crystal; symmetry; method; in-plane (ab) electron effective mass [m₀]
hexagonal CdMn(BO3)F; P-6; ML-DFT (r2SCAN); 0.44
tetragonal InPaO4; I41/amd; ML-DFT (r2SCAN); 2.10
Ba3InN3; P63/m; ML-DFT (r2SCAN); 0.35
tetragonal BaCa4Cu2N4; P4/ncc; ML-DFT (r2SCAN); 0.88
rhombohedral Na4NpPu3S8; R-3m; ML-DFT (r2SCAN); 12.0
trigonal CsKPtCl6; P312; ML-r²SCAN+rVV10; 7.0
trigonal K3In(PO4)2; P-3m1; ML-DFT (r2SCAN); 0.49
K3ScV2O8; P-3m1; ML-DFT (r2SCAN); 1.26
trigonal K2Mg(SeO3)2; P31m; ML-DFT (r2SCAN); 1.36
trigonal K2CsCrBr6; P-3m1; ML-r²SCAN+U+rVV10; 2.88
trigonal In3SBr7; P3m1; ML-r²SCAN+rVV10; 0.34
Cs2ZnH5; I4mm; ML-DFT (r2SCAN); 1.37
tetragonal CoY2F8; P4/mmm; ML-DFT (r2SCAN); 25.3
rhombohedral Ag2HfCl6; R-3; ML-r²SCAN+rVV10; 1.50
hexagonal Nd3UO6Br3; P63/m; ML-DFT (r2SCAN); 11.4
rhombohedral ZnNbCl6; R-3; ML-DFT (r2SCAN); 4.1
tetragonal Ag2LiPS4; I-4; ML-DFT (r2SCAN); 0.38
rhombohedral Be3CoCl8; R-3m; ML-r²SCAN+U+rVV10; 21.7
hexagonal IrI2F; P63/mmc; ML-r²SCAN+rVV10; 0.88
trigonal Cs2HoLaS4; P-3m1; ML-r²SCAN+rVV10; 0.55
Ca2MgGe2O7; P-421m; ML-DFT (r2SCAN); 0.44
hexagonal Dy3NiAlS7; P63; ML-DFT (r2SCAN); 8.7
tetragonal BaZn2N2; I4/mmm; ML-DFT (r2SCAN); 0.274
tetragonal ZrTa2CuO8; P-4m2; ML-DFT (r2SCAN); 5.3
K2EuCl4; I4/mmm; ML-r²SCAN+rVV10; 0.47
rhombohedral Rb3La3NpO8; R-3m; ML-r²SCAN+rVV10; 1.23
rhombohedral Ag3MnO3Te; R3c; ML-DFT (r2SCAN); 2.38
tetragonal Cs2NaNiF6; P4/mmm; ML-DFT (r2SCAN); 5.5
hexagonal KYSeS; P63mc; ML-r²SCAN+rVV10; 0.54
trigonal Sr4Ta2O9; P-3c1; ML-DFT (r2SCAN); 0.79
tetragonal MgMnScO4; P4/nmm; ML-r²SCAN+U; 0.87
tetragonal SrTe2; I4/mcm; ML-DFT (r2SCAN); 0.33